Estimates for ideal, clean interfaces

- cubic Cu₃TaSe₄(110)/orthorhombic CaZrO₃(100) interface: ML-r²SCAN+rVV10 work of separation 0.92 J/m²
- P63/mmc Zr3Al3C5(0001) on Pnnm PtGe2(110): ML-r²SCAN+rVV10 work of separation 1.97 J/m²
- hexagonal TaSi₂(0001)/rhombohedral Sb₂Te₂Se(0001) interface: ML-r²SCAN+rVV10 (remark: this method failed a lab check: work of separation) work of separation 0.89 J/m²
- α-V₃S(100)/rhombohedral KErTe₂(101̄4) interface: ML-r²SCAN+rVV10 (remark: this method failed a lab check: work of separation) work of separation 1.68 J/m²
- antifluorite Na₂Te(110)/rhombohedral LaSb₅O₁₂(101̄4) interface: ML-r²SCAN+rVV10 work of separation 0.89 J/m²
- bcc Mo(110)/tetragonal WSi₂(101) interface: ML-r²SCAN+rVV10 work of separation 4.33 J/m²
- P63/mmc LaSeF(0001) on P-4m2 AlInP2(100) [zincblende (110)]: ML-r²SCAN+rVV10 work of separation 1.02 J/m²
- monoclinic CoGe(110)/fcc Al(110) interface: ML-r²SCAN+rVV10 work of separation 3.04 J/m²
- P63/mmc Ti2AlN(0001) on R3m InSe(0001): ML-r²SCAN+rVV10 (remark: this method failed a lab check: work of separation) work of separation 2.42 J/m²
- Fm-3m GeTe(100) on Fd-3m ZnAl2O4(100): ML-r²SCAN+rVV10 work of separation 1.13 J/m²
- orthorhombic Pt₂Ge₃(201)/fluorite-type PrH₂(111) interface: ML-r²SCAN+rVV10 work of separation 1.95 J/m²
- Fm-3m ThO2(111) on C2/c LaNbO4(22-1): ML-r²SCAN+rVV10 work of separation 1.74 J/m²
- hexagonal Nb₄AlC₃(0001)/perovskite YScO₃(100) interface: ML-r²SCAN+rVV10 (remark: this method failed a lab check: work of separation) work of separation 2.13 J/m²
- P-3m1 Co2AlSi2(01-11) on P63/mmc Ta3AlC2(0001): ML-r²SCAN+rVV10 work of separation 4.5 J/m²
- Co(0001) on Zr-ended CaZrO3(010) (orthorhombic perovskite structure): ML-r²SCAN+rVV10 (remark: this method failed a lab check: a work of adhesion's change between two substrates) work of separation 1.5 J/m²
- rhombohedral Sb₂Te₂Se(0001)/trigonal BaMg₂P₂(0001) interface: ML-r²SCAN+rVV10 work of separation 0.56 J/m²
- cubic NdB₆(111)/trigonal CaMg₂As₂(0001) interface: ML-r²SCAN+rVV10 (remark: this method failed a lab check: work of separation) work of separation 0.76 J/m²
- P-62m Pt2Ge(10-10) on I41/amd Zr9S2(001): ML-r²SCAN+rVV10 work of separation 5.03 J/m²
- cubic YZn(100)/cubic Si(110) interface: ML-r²SCAN+rVV10 (remark: this method failed a lab check: work of separation) work of separation 3.22 J/m²
- P63/mmc Sc2O2S(0001) on Pnma GdGaO3(110): ML-r²SCAN+rVV10 work of separation 1.21 J/m²
- Fm-3m Cu(100) on Pm-3m LiTl(110): ML-r²SCAN+rVV10 work of separation 2.08 J/m²
- delafossite PtCoO₂(0001)/cubic Nb₃Al₂C(100) interface: ML-r²SCAN+rVV10 work of separation 5.99 J/m²
- P-6m2 TaN(10-11) on I4/mcm AgAuF4(101): ML-r²SCAN+rVV10 (remark: this method failed a lab check: work of separation) work of separation 4.67 J/m²
- B20 PdGa(111)/hexagonal WSe₂(0001) interface: ML-r²SCAN+rVV10 (remark: this method failed a lab check: work of separation) work of separation 0.87 J/m²
- I4/mcm Ta5Ge3(101) on P-62m Pd2Ge(11-21): ML-r²SCAN+rVV10 work of separation 3.45 J/m²
- Fm-3m Pt(110) on Pm-3m KMgH3(110): ML-r²SCAN+rVV10 (remark: this method failed a lab check: work of separation) work of separation 2.47 J/m²
- tetragonal CuInS₂(110)/cubic NaCl(110) interface: ML-r²SCAN+rVV10 work of separation 0.67 J/m²
- cubic YPt₃(100)/rhombohedral Ba₃Nb₂O₈(011̄2) interface: ML-r²SCAN+rVV10 (remark: this method failed a lab check: work of separation) work of separation 1.06 J/m²
- Fm-3m DyH2(111) on P63/mmc Ti3SiC2(0001): ML-r²SCAN+rVV10 work of separation 2.91 J/m²
- tetragonal Fe₂B(101)/chalcopyrite-type CuPN₂(110) interface: ML-r²SCAN+rVV10 (remark: this method failed a lab check: work of separation) work of separation 2.74 J/m²
- bcc Ta(100)/cubic HfW₂(100) interface: ML-r²SCAN+rVV10 work of separation 5.56 J/m²
- hexagonal Pt₂B(101̄0)/trigonal TiS₂(0001) interface: ML-r²SCAN+rVV10 (remark: this method failed a lab check: work of separation) work of separation 1.22 J/m²